Estimates, from a fitted model

ML-estimated point of fusion [K]:
Ce8TiSb2S17 = 1659
AsAg3 [R-3] = 917
Zr26Fe8In9 = 1544
AgPd2 = 1541
ZrNiSe3 = 1436
KEuCl3 = 984
hexagonal YbSrC4N7 [#186] = 1282
PtP = 1382
Be4Ga6O13 = 1869
LiLuO2 = 2225
tetragonal KGaTe2 [#122] = 1005
CsBa2NaAlI9 = 752
LiNi2 = 1274
Sn(GeO3)2 [P21/c] = 1646
In3Fe2Cl15 = 574
BrO2 = 354
ErSi1.5Ga0.17 = 1668
Mg2Zr = 1223
EuBi = 1506
cubic PdCl3 [#227] = 519
Ru8Ga9Pt26 = 1552
Sc2CO5 = 1854
Ga3P2As = 1526
In2FeTe4 = 1029